These calculated values have been blurred a little, so none is exact

Within approximate HSE06, Ti on In's site next to Zn on In's site in bixbyite In2O3 is found to have a complex binding energy, Ti_In(+1) + Zn_In(-1) → Ti_In–Zn_In(0) of 0.65 eV.

An interstitial C atom and substitutional Al on the Si site side by side in 4H-SiC in P63mc was studied in approximate HSE06, where its binding energy at E_F = the valence band's top equals 1.26 eV.

The Li_Ga-Mg_Ga complex in wurtzite GaN was studied in approximate HSE06, where its binding energy at E_F = the conduction band's bottom equals -0.94 eV.

The 1NN complex of a single N atom replacing O with a vacancy on the O sublattice in ZrSiO4 in I41/amd was studied in approximate HSE06 (remark: N_O–v_O(+4) may not be converged; N_O(+5) can rearrange into a lower defect; N_O(+5) may not be converged; the host may rearrange around N_O(+5)), where its binding energy (positive if they attract) (Fermi level at the valence band's top) equals -3.58 eV.

Ge on Al's site next to La on Al's site in alpha-Al2O3 in R-3c was studied in approximate HSE06, where its binding energy of the +1 complex equals 0.35 eV.

Within approximate HSE06, S on P's site next to a vacancy of P in ZB InP (remark: the host may rearrange around S_P–v_P(0)) is found to have a reaction energy gain for S_P(+1) + v_P(-1) → S_P–v_P(0) of 0.52 eV.

A complex of boron replacing an aluminum atom and hafnium in place of one aluminum atom in wurtzite AlN was studied in approximate HSE06, where its neutral binding energy equals 0.63 eV.

Within approximate HSE06, substitutional carbon on the oxygen sublattice paired with a Ga_Hf substitution in HfZrO4 in Pc (an ordered alloy) (remark: the host may rearrange around C_O–Ga_Hf(+5); C_O–Ga_Hf(+5) may not be converged; the host may rearrange around C_O(+6); C_O(+6) may not be converged) is found to have a pair binding energy at total charge +5 of 2.18 eV.

Mg on Ga's site next to O on P's site in zinc-blende GaP was studied in approximate HSE06, where its fixed-charge binding energy (q = 0) equals 2.03 eV.

Within approximate HSE06, a complex of Sn substituting for Hf and Mg occupying one Hf site at nearest-neighbour separation in monoclinic HfO2 is found to have a binding energy of the -4 complex of -0.42 eV.

Within approximate HSE06, substitutional F on the O sublattice next to N on the O site in bixbyite Sc2O3 is found to have a binding energy of the pair in charge state +2 of -0.3 eV.

A C atom occupying a N site next to the N vacancy in h-BN was studied in approximate HSE06 (remark: C_N–v_N(+2) has rearranged away from the named sites), where its binding energy (positive if they attract) (C_N(+1) + v_N(+1) → C_N–v_N(+2)) equals 0.69 eV.

Within approximate HSE06, the N_As-Se_As complex in zinc-blende GaAs in F-43m (remark: the host may rearrange around N_As–Se_As(-1)) is found to have a binding energy of the -1 complex of 0.02 eV.

A complex of a B_Si substitution and a H atom at an interstitial site in silicon was studied in approximate HSE06, where its fixed-charge binding energy for B_Si(-1) + H_i(+1) → B_Si–H_i(0) equals 0.39 eV.

A vacancy of As next to interstitial H in zinc-blende AlAs in F-43m was studied in approximate HSE06, where its equilibrium binding energy at the conduction band's bottom equals 0.7 eV.

A C_O substitution next to a germanium atom occupying a gallium site in β-Ga2O3 was studied in approximate HSE06 (remark: C_O–Ge_Ga(+5) may not be converged; the host may rearrange around C_O–Ge_Ga(+5)), where its binding energy (positive if they attract) (C_O(+4) + Ge_Ga(+1) → C_O–Ge_Ga(+5)) equals -1.54 eV.